These calculated values have been blurred a little, so none is exact.

Note on Ag migration by the vacancy mechanism in TaN (P-6m2, WC-type, on Ta's site, paired with a vacancy of Ta): 3D migration energy Em (upper bound) with approximate r2SCAN is about 4.64 eV.
The approximate r2SCAN number for the 3D migration energy Em (upper bound) of migration of the hydrogen interstitial in anatase TiO2 (I41/amd, tetragonal, singly positive) is about 0.8 eV.
Note on migration of the phosphorus interstitial in zircon-type HfSiO4 (I41/amd, tetragonal, singly negative): 3D migration energy Em (upper bound) with approximate r2SCAN is 1.34 eV.
In the case of As migration by the interstitial mechanism in SiC (P63mc, 4H, charge +3), the 3D migration energy Em (upper bound) from approximate r2SCAN is 2.78 eV.
The approximate r2SCAN prediction for the 3D migration energy Em (upper bound) of W migration by the interstitial mechanism in BeO (P63mc, wurtzite, charge +2, unpaired electrons: 2) is 1.60 eV.
For reference, the approximate r2SCAN 3D migration energy Em (upper bound) for migration of the sulfur interstitial in ordered ferroelectric Hf0.5Zr0.5O2 (Pc, monoclinic, doubly positive) is about 2.06 eV.
Checked the approximate r2SCAN 3D migration energy Em (upper bound) for Mg migration by the interstitial mechanism in AlN (P63mc, wurtzite, charge +2) and got about 2.36 eV.
Question: For vacancy-assisted diffusion of substitutional lanthanum on zirconium sites in monoclinic ZrO2 (P21/c, monoclinic, net charge -5), what is the 3D migration energy Em (upper bound) in approximate r2SCAN? Answer: about 4.64 eV.
For the 3D migration energy Em (upper bound) of vacancy-assisted diffusion of substitutional chlorine on oxygen sites in tetragonal SnO (P4/nmm, tetragonal, singly positive), approximate r2SCAN yields 3.21 eV.
The value we adopt for the approximate r2SCAN 3D migration energy Em (upper bound) of migration of the copper interstitial in ordered zinc blende In0.5Ga0.5As (P-4m2, tetragonal, singly positive) (remark: The lowest form's or the saddle's largest moves, in the smaller cell and then in HSE06, add up to over 0.8 Å, so HSE06's value is less sure) is about 0.6 eV.
Note on migration of the tantalum interstitial in corundum Al2O3 (R-3c, rhombohedral, doubly positive, unpaired electrons: 1): 3D migration energy Em (upper bound) with approximate r2SCAN is 2.7 eV.
